Learned estimates of DFT results for known or invented materials (not simulated directly)

1. Y2ZrFe9Si5 [P2_1/m], (101) facet: ML-r2SCAN meta-GGA surface energy 1.98 J/m²
2. CeMoO4 [Cmc2_1], (021) facet: ML-r2SCAN meta-GGA surface energy 0.95 J/m²
3. SrCu3O4 [Pm-3n], (211) facet: ML-r2SCAN+U surface energy 1.19 J/m²
4. Ca2Ni6AsH8 [I-42d], (112) facet: ML-r2SCAN meta-GGA surface energy 0.91 J/m²